Estimates, from a fitted model

For each compound: ML-estimated E_g [eV]; ML-estimated isotropic shear modulus [GPa]; ML-estimated Young's modulus [gigapascals]; ML-estimated Debye temperature θ_D [kelvin]
CdGa₁.₉₂Sc₀.₀₈O₄: 3.6 60 162 439
CaCrWO6: 1.7 52 132 409
CuIn₀.₇Ga₀.₃Se₂: 1.1 24.0 64 232
K₀.₇Cs₀.₃GeTaS₅: 1.9 16.3 40.8 217
BaSm₂O₄: 4.7 56 139 359
Cs₃Cd₂I₇: 3.4 5.2 13.6 96.9
Mg₀.₀₁Li₀.₉₉FeO₂: 2.1 75 192 601
V₃SiRuO₁₁: 1.5 39.3 99 444
monoclinic Rb₃Nb₂AsO₁₁ (Cc, #9): 3.7 22.2 58 296
Sr₃Sb₄O₉: 3.1 22.1 55 264
Rb4SnCl6: 4.1 6.6 16.9 150
CsBa₂PtS₄F: 1.9 16.7 42.8 193
CsZnP: 1.6 23.6 59 243
CsCI₃: 2.2 4.83 12.2 99.6
Li₂HgGeSe₄: 1.7 14.8 38.1 203
K2Cd(SiS3)2: 3.3 12.8 32.9 236
Gd₀.₀₈Eu₀.₉₂V₂BiO₈: 2.7 39.8 104 340
Cs2Rb2Zr2Te5Se12: 1.5 11.2 28.3 156
Er₀.₀₅Bi₁.₉₅Te₁.₈₅₇S₁.₁₄₂: 0.32 19.0 47.5 168
R-3m Na2MnNiO4: 1.8 71 173 564
In₀.₅P₀.₃₃Ga₀.₅As₀.₆₇: 1.2 37.7 93 302
Ca₃GeTe₄: 1.6 24.5 60 228
Cu₂CdGeS₁.₇Se₂.₃: 1.6 24.8 67 252
NdGeNO2: 3.6 64 163 436